These calculated values have been blurred a little, so none is exact.

We report the approximate r²SCAN segregation energy (from the interior of Si) for the Cl interstitial at the interface between Ge and the Si(111) substrate (1.95×10¹⁴ per cm²) (remark: another sort of site lies lower) as about -0.2 eV.
Here the segregation energy (from the interior of Ge) for Be in place of Ge at the interface of GaAs on Ge(001) (0.78×10¹⁴ per cm²) is given by approximate r²SCAN as about -0.64 eV.
We consider S in place of As at the interface of Al0.5Ga0.5As on GaAs(001) (0.78×10¹⁴ per cm²), for which the approximate r²SCAN segregation energy (from the interior of Al0.5Ga0.5As) is about -0.03 eV.
The segregation energy (from the interior of Si0.75Ge0.25) obtained with approximate r²SCAN for Si0.75Ge0.25 on (001) Si with B substitution for either Ge or Si at the interface (1.69×10¹⁴ per cm²) (remark: the alloy is an ordered stand-in) is 0.02 eV.
The approximate r²SCAN data give the segregation energy (from the interior of GaAs) for selenium substituted for arsenic or phosphorus at the interface between In0.5Ga0.5P and the GaAs(001) substrate (0.78×10¹⁴ per cm²) as about -0.1 eV.
Applied to the Ge/Si(111) heterojunction with Se on an interfacial Ge or Si site (1.95×10¹⁴ per cm²), approximate HSE gives the segregation energy (from the interior of Si) as about 0.04 eV.
The value we adopt for the approximate HSE segregation energy (from the interior of Si) of Si0.5Ge0.5 on (110) Si with Mg substitution for either Ge or Si at the interface (1.19×10¹⁴ per cm²) (remark: another sort of site lies lower; the alloy is an ordered stand-in) is -0.47 eV.
At the approximate HSE level, the segregation energy (from the interior of Ge) for Cu as an interstitial at the interface of Ge on Si(111) (1.95×10¹⁴ per cm²) (remark: another sort of site lies lower) is -0.42 eV.
If you need the segregation energy (from the interior of Si0.75Ge0.25) for an interstitial Cu atom at the Si0.75Ge0.25-on-Si(110) interface (1.19×10¹⁴ per cm²) (remark: the alloy is an ordered stand-in), approximate r²SCAN gives about -0.03 eV.
Here the segregation energy (from the interior of Si0.5Ge0.5) for an interstitial Cu atom at the Si0.5Ge0.5-on-Si(110) interface (1.19×10¹⁴ per cm²) (remark: the alloy is an ordered stand-in) is given by approximate HSE as -0.19 eV.
Here the segregation energy (from the interior of In0.25Ga0.75N) for cadmium substituted for gallium or indium at the interface between In0.25Ga0.75N and the GaN(0001) substrate (2.85×10¹⁴ per cm²) (remark: a nearly equal site gives another shift) is given by approximate HSE as about -0.01 eV.
As for Si0.75Ge0.25 on (001) Si with Ga substitution for either Ge or Si at the interface (1.69×10¹⁴ per cm²) (remark: the alloy is an ordered stand-in), the segregation energy (from the interior of Si0.75Ge0.25) with approximate HSE comes out at about 0.1 eV.
For cadmium substituted for gallium or indium at the interface between In0.25Ga0.75As and the GaAs(001) substrate (1.56×10¹⁴ per cm²), the segregation energy (from the interior of In0.25Ga0.75As) expected from approximate HSE is about 0.05 eV.
Approximate r²SCAN | B_Ge or B_Si at the Ge/Si0.25Ge0.75(001) heterointerface (1.59×10¹⁴ per cm²) (remark: the alloy is an ordered stand-in) | segregation energy (from the interior of Ge) | 0.1 eV
Approximate r²SCAN segregation energy (from the interior of Si) for Si0.5Ge0.5 on (001) Si with Mg substitution for either Ge or Si at the interface (1.69×10¹⁴ per cm²) (remark: the alloy is an ordered stand-in): -0.5 eV.
Going by approximate HSE, the segregation energy (from the interior of GaSb) for the InAs/GaSb(001) heterojunction with an interfacial B_Ga defect (1.33×10¹⁴ per cm²) should be about 0.0 eV.
